Machine-learning estimates, not calculations

When the O interstitial next to an extra K atom between lattice sites in α-Al2O3 is calculated with estimated HSE06, the pair binding energy at total charge +2 is -0.06 eV.
When the Si-on-C substitution and substitutional In on the C site on neighbouring sites in 4H-SiC is calculated with surrogate HSE06, the binding energy (Fermi level at the valence band's top) is 0.72 eV.
When a vacancy of O next to interstitial Li in m-HfO2 is calculated with ML-predicted HSE06, the stabilization energy of the pair in v_O(+2) + Li_i(+1) → v_O–Li_i(+3) is -0.17 eV.
When the N-on-O substitution as a nearest neighbour of Cu at an interstitial site in quartz (SiO2) (P3221) is calculated with estimated HSE06, the charge-neutral pair binding energy is 4.74 eV.